Surrogate-model predictions

Q: What does ML-estimated r²SCAN+rVV10 give for F-43m GaP(110) on top of I4/mmm K2MgH4(001)?
A: The work of separation W_sep is 0.47 J m⁻².

Q: What does ML-estimated r²SCAN+rVV10 give for Pm-3m NiAl(110) on R-3m MoB2(10-11)?
A: The work of separation W_sep is 4.04 J m⁻².

Q: What does ML-estimated r²SCAN+rVV10 give for P-3m1 Ta2C(01-11) on top of P6_3/mmc YCuO2(11-20) (remark: this method failed a lab check: work of separation)?
A: The work of separation W_sep is 1.81 J m⁻².

Q: What does ML-estimated r²SCAN+rVV10 give for P6_3/mmc Mg(10-10) on top of R-3m TlBiS2(0001) (remark: this method failed a lab check: work of separation)?
A: The work of separation W_sep is 0.33 J m⁻².

Task: estimate the ML-estimated r²SCAN+rVV10 result for P3121 BaZnO2(10-10) on P-3m1 Ho2O2Se(0001).
Answer: work of separation W_sep 1.27 J m⁻²

Task: estimate the ML-estimated r²SCAN+rVV10 result for Pm-3m NiAl(110) on I-43d Cu15Si4(110).
Answer: work of separation W_sep 2.9 J m⁻²

Task: estimate the ML-estimated r²SCAN+rVV10 result for Pnma SrRuO3(010) on top of Pm-3m VIr3(100).
Answer: work of separation W_sep 4.78 J m⁻²

Q: What does ML-estimated r²SCAN+rVV10 give for Fm-3m Cu(100) on Pnma Ca2Si(001) (remark: this method failed a lab check: work of separation)?
A: The work of separation W_sep is 1.98 J m⁻².

Task: estimate the ML-estimated r²SCAN+rVV10 result for P63/mmc SrCuAs(11-20) on Pbca ZnSb(100).
Answer: work of separation W_sep 1.18 J m⁻²

Task: estimate the ML-estimated r²SCAN+rVV10 result for F-43m AlAs(111)A on R-3m NaHoS2(0001).
Answer: work of separation W_sep 0.74 J m⁻²

Q: What does ML-estimated r²SCAN+rVV10 give for P-4m2 InGaAs2(100) [zincblende (110)] on top of R-3m RbSmS2(0001)?
A: The work of separation W_sep is 0.21 J m⁻².

Q: What does ML-estimated r²SCAN+rVV10 give for Fd-3m Bi2Sn2O7(110) on top of Fd-3m Ca2Nb2O7(110)?
A: The work of separation W_sep is 2.54 J m⁻².

Task: estimate the ML-estimated r²SCAN+rVV10 result for F-43m BAs(100) on top of Fm-3m RbCl(110).
Answer: work of separation W_sep 0.31 J m⁻²

Q: What does ML-estimated r²SCAN+rVV10 give for Fm-3m ZrN(100) on P63/mmc Ta3AlC2(0001)?
A: The work of separation W_sep is 2.76 J m⁻².

Q: What does ML-estimated r²SCAN+rVV10 give for P4/mbm Nb3Si2(100) on top of P-42_1c Pd4Se(001)?
A: The work of separation W_sep is 4.76 J m⁻².

Task: estimate the ML-estimated r²SCAN+rVV10 result for P6_3/mmc InSe(0001) on top of Fm-3m Na2S(111).
Answer: work of separation W_sep 0.23 J m⁻²